Estimates, from a fitted model

# ML-estimated forbidden gap [electron-volts]; ML-estimated bulk modulus [GPa]; ML-estimated average atomic volume [Å³]; ML-estimated room-temperature thermal conductivity [W/(m K)]; ML-estimated dielectric constant
SmB3Ni4O10 3.69 167 9.71 4.00 10
La0.98Fe0.94Mn0.06O3 (lanthanum iron manganese oxide) 2.05 166 12.05 5.1 31
K2TlAg3Se4 (potassium thallium silver selenide) 1.04 29.6 26.4 0.58 16
BaLi2PbSe4 1.49 31.8 26.8 1.12 14
Cd0.1Mg0.9Se (cadmium magnesium selenide) [P63mc] 3.74 52 25.5 3.32 8
ScCu0.95Ag0.05Ca0.01O2 3.87 145 12.91 5.2 12
Cd0.75Cs4I6Mn0.25 3.90 10.8 48.6 0.441 6.1
CsNa8(Lu7O12)3 5.21 114 13.71 2.40 16
BaMnTl0.4As2O7.6 2.68 61 14.62 1.69 11
Mn2Se12SO4 2.12 21.0 24.0 1.41 10
Sb2SiH2S4O18 4.83 29.2 12.74 1.58 11
Ni3P2TiO9 3.01 119 10.78 3.20 9
InAsS3 1.98 31.4 22.6 1.11 27
CuI2 1.48 17.6 32.1 1.48 7.9
FeH4NF4 [P42/mbc] 3.79 35.0 9.16 1.83 5.5
Mn2Sb3BrO6 2.50 44.0 17.24 1.75 13
BaCu2Ge0.39Sn0.61Se4 1.61 45.1 25.7 0.68 12
InAg3BiB9O18 3.08 88 11.15 1.92 11
Lu0.97Pr0.03PO4 8.60 168 11.62 7.8 8
Os0.9W17.1O49 (osmium tungsten oxide) 2.32 118 13.93 5.2 50
Rb2Na0.8Ag0.2MoF6 4.09 45.0 16.25 1.35 6.0
Ba2Sb2O7 3.83 131 14.68 2.98 15
Ni0.9Co0.1TaN2 (nickel cobalt tantalum nitride) [R-3m] 1.03 258 10.51 7.8 36
OsAsS0.25Al0.75 0.67 177 15.76 5.6 23
K10YTiSb3Se13 1.68 18.7 31.4 0.55 11
Cd0.91Be0.09Te (cadmium beryllium telluride) [F-43m] 1.71 43.4 32.2 2.09 10
Cs2Rb2TiS4 (cesium rubidium titanium sulfide) 3.06 16.8 35.1 0.64 7.4
LiNb3(SbO3)4 2.87 63 14.29 1.54 37
SrMgSO 4.21 73 18.43 3.87 10
InSb0.98As0.02 0.17 46.8 34.0 9.1 17
MnC2(ON)2 [C2/m] 4.69 48.9 12.96 3.51 6.0
RbSmGeTe4 1.08 18.2 36.0 0.61 13